KSnSbTe3 (space group P2_1/m) by ML-r2SCAN+rVV10 => electron effective mass 0.258 m_e
film of Sn (100) on Ta2Si (101) by ML-r2SCAN+rVV10 (remark: this method failed a lab check) => work of separation 2.52 J/m²
titanium bismuth antimonide Ti8Bi2Sb (space group C2/m), (51-1) slab by ML-r²SCAN => work function 3.93 eV
Mn16ZrSi15O48 (space group P1) by ML-r2SCAN+U => shear modulus 45.0 GPa
zirconium nitride Zr2N (space group Pnma), (100) slab by ML-r2SCAN+rVV10 => surface energy 2.32 J/m2
glassy S-Ge-Te (25 at.% Ge and 24 at.% Te, balance S) by ML-r2SCAN+rVV10 (remark: a learned potential made the glass) => Young's modulus 15.9 GPa
PdP2 (space group C2/c), N on P's site, in the growth that favours it most by ML-r2SCAN with HSE06 band edges (remark: further charges may be stable) => formation energy with Fermi level in mid gap 2.18 eV
orthorhombic antiperovskite Sr3SiO (100)/rhombohedral NaScO2 (10-14) interface by ML-r2SCAN+rVV10 with HSE06 band edges => valence offset (film less substrate) 4.34 eV
InAs/GaAs1−xSbx (x = 0.8125) on In0.3125Al0.6875As(001) by ML-HSE06+SOC (remark: this method failed a lab check) => hole barrier from the first layer into the second -0.56 eV
film of Cr (110) on BaO (001) by ML-r2SCAN+rVV10 (remark: this method failed a lab check) => work of separation 1.10 J/m²
NaHg2AlO4 (space group I-42m), Si on Al's site by ML-HSE (remark: further charges may be stable) => transition level above valence band (+1/0) 1.65 eV
RbHIF7 (space group P-1), sulfur on the iodine site (S(I)), in the growth that favours it most by ML-r2SCAN with HSE06 band edges (remark: further charges may be stable) => formation energy with Fermi level in mid gap 0.77 eV